Estimated by a model fitted to DFT

When a LiCl(100) (Fm-3m)/AlAs(100) (F-43m) junction is calculated with ML-estimated r2SCAN+rVV10, the separation work is 0.33 J m⁻².